Predictions of a model fitted to DFT for materials that may not exist:

| compound | space group | system | theory | result |
|---|---|---|---|---|
| TaCuGe | Imma | - | ML-r2SCAN meta-GGA | shear modulus μ 100 GPa |
| orthorhombic FrNdZnTe₃ | Cmcm | temperature: 300 | ML-r2SCAN+rVV10 | isotopically pure average lattice thermal conductivity at 300 K (r2SCAN, BTE) 0.81 W/mK |